* film of tetragonal Dy₂O₂Te(101) on hexagonal MoTe₂(0001): ML-r2SCAN+rVV10 (remark: this method failed a lab check) work of separation W_sep 0.5 J/m2
* R-3m RbHoSe2(0001) on P4/mcc NbTe4(100): ML-r2SCAN+rVV10 (remark: this method failed a lab check) work of separation W_sep 0.4 J/m2
* C2/c Y2SiO5(11-1) on C2/c CaGa4O7(100): ML-r2SCAN+rVV10 (remark: this method failed a lab check) work of separation W_sep 2.0 J/m2
* P-3m1 CaI2(0001) on P-3m1 La2O2Se(0001): ML-r2SCAN+rVV10 (remark: this method failed a lab check) work of separation W_sep 0.3 J/m2
* film of rhombohedral PrAlO₃(011̄2) on tetragonal ZnP₂(001): ML-r2SCAN+rVV10 (remark: this method failed a lab check) work of separation W_sep 1.3 J/m2
* film of rhombohedral RbLuO₂(0001) on hexagonal Ru(101̄1): ML-r2SCAN+rVV10 (remark: this method failed a lab check) work of separation W_sep 0.6 J/m2
* film of trigonal Sm₂O₂S(0001) on cubic InP(110): ML-r2SCAN+rVV10 (remark: this method failed a lab check) work of separation W_sep 0.6 J/m2
* film of orthorhombic Ru₂Si(010) on cubic CoAl(110): ML-r2SCAN+rVV10 (remark: this method failed a lab check) work of separation W_sep 4.5 J/m2
* film of tetragonal LiOH(001) on monoclinic BiSe₂(100): ML-r2SCAN+rVV10 (remark: this method failed a lab check) work of separation W_sep 0.2 J/m2
* film of orthorhombic FeSe₂(010) on hexagonal Ru(0001): ML-r2SCAN+rVV10 (remark: this method failed a lab check) work of separation W_sep 2.7 J/m2
* film of fcc Ni(100) on hexagonal AlN(112̄0), coincidence cell 2: ML-r2SCAN+rVV10 (remark: this method failed a lab check) work of separation W_sep 2.6 J/m2
* film of trigonal Se(101̄0) on BNiSb(110) (F4̄3m): ML-r2SCAN+rVV10 (remark: this method failed a lab check) work of separation W_sep 1.0 J/m2